Surrogate-model predictions

ML-estimated r2SCAN+rVV10 run on Ag2SO4(001) (Fddd) covered by Pt(110) (Fm-3m) (remark: this method failed a lab check: work of separation) finished: work of separation = 1.57 J m⁻²
ML-estimated r2SCAN+rVV10 run on NiAs(10-11) (P63/mmc) covered by TaSe3(10-1) (P21/m) finished: work of separation = 0.8 J m⁻²
ML-estimated r2SCAN+rVV10 run on MnO(100) (Fm-3m) covered by NiSb(10-10) (P63/mmc) (remark: this method failed a lab check: work of separation) finished: work of separation = 0.72 J m⁻²
ML-estimated r2SCAN+rVV10 run on K2PtCl6(100) (Fm-3m) covered by W5Si3(100) (I4/mcm) (remark: this method failed a lab check: work of separation) finished: work of separation = 1 J m⁻²